Task: estimate the ML-DFT-r2SCAN result for In8ThGe2S8 (P2/m, monoclinic).
Answer: net spin moment 0.00 μB/atom